Estimates, from a fitted model

Columns: ML-estimated elastic constant C12 [GPa]; ML-estimated average volume per atom [Å³]; ML-estimated bulk modulus [GPa]; ML-estimated Debye θ [K]; ML-estimated enthalpy of formation [eV/atom]
CuClF: 27.4, 16.46, 28.4, 241, -1.2
F₃K₀.₉₇Rb₀.₀₃Zn: 52, 13.37, 78, 435, -2.9
KSeCl₃: 8.4, 28.5, 12.7, 160, -1.2
Fe₇Ge: 81, 12.07, 140, 401, -0.05
Cs₂Sc₃Cd₂Br₁₅: 11.0, 33.5, 14.0, 136, -1.8
Co0.08Mn2.35Fe0.47Ca0.12Al1.98Si3O12: 110, 9.84, 178, 721, -2.9
O₆Zr₅: 111, 12.46, 193, 520, -3.1
Ti₀.₆₉V₀.₃₁: 99, 16.32, 113, 286, -0.01
Sr6Gd2Ti4O17: 91, 13.31, 145, 483, -3.5
ordered Cs₀.₅Rb₀.₅Br: 7.4, 40.7, 14.5, 138, -2.1
Ba₀.₅Sr₀.₅ClF: 26.4, 21.8, 47.6, 271, -3.6
KCl₀.₁Br₀.₉: 6.3, 35.5, 15.7, 174, -2.1
Gd₀.₁₆Ce₀.₈₄Ni₃: 97, 14.66, 132, 284, -0.37
F₂: 3.57, 15.15, 4.01, 157, -0.22
HfSe₁₂: 11.7, 27.2, 18.0, 157, -0.31
NaSrF₃: 27.9, 14.97, 55, 391, -3.7
V₀.₄Cr₀.₆ (Im-3m): 128, 12.57, 197, 508, -0.04
Pd₀.₉₄Fe₀.₀₆: 152, 14.68, 193, 280, -0.03
Mg₀.₉₈Rh₀.₀₂O₂Li₂: 57, 8.75, 102, 854, -2.5
Ni3.04Al0.748Si0.132Ta0.08 (Pm-3m): 154, 11.35, 190, 470, -0.41
Al₃Fe₂As₂P₃: 63, 16.05, 99, 450, -0.53
InZn₂: 46.8, 18.39, 63, 218, -0.01
Sr(HO)₂: 29.1, 11.96, 31.8, 337, -2.0
Sn0.15Ge0.85: 37.8, 24.1, 71, 321, 0.02
Na₂Li₄Y₃Sb₅: 24.6, 24.1, 40.7, 269, -0.9
YCu9.04Ga2.96: 85, 13.61, 123, 340, -0.24
CeCo₂B₂N: 120, 10.88, 198, 512, -0.8
CsEu₄S₅: 12.8, 28.3, 47.6, 231, -2.3
VGeMo: 138, 14.45, 206, 490, -0.33
Na₂Tl₃In₃Ag₆S₁₀: 29.9, 22.9, 39.0, 181, -0.51
SrBeF4: 39.7, 12.63, 59, 384, -4.0
NbHgBr₆: 8.9, 30.6, 14.0, 125, -0.9